Formula  Space group  Functional  Shear modulus [GPa]
LiLuS2  P21/c  ML-r2SCAN  35.2
TlScZnTe3  Cmcm  ML-r2SCAN+rVV10  16.3
PdGa2Al  I-4m2  ML-r2SCAN  34.9
RaY2Se4  Pnma  ML-r2SCAN  28.5
BaSrPtAl  R3m  ML-r2SCAN+rVV10  5.7
KRuCl6  R-3  ML-r2SCAN+rVV10  9.0
Sr3Mn7Cr2TeO32  C2/c  ML-r2SCAN  23.6
ZrIrTe4  P2/m  ML-r2SCAN+rVV10  16.8
Fe4Co12Ir9Rh3  P21212  ML-r2SCAN  111
BaTiGa6O12  C2/m  ML-r2SCAN  62
CaAu2Bi2  P21/m  ML-r2SCAN+rVV10  14.8
Lu6Zr5V4N15  Pmmm  ML-r2SCAN  156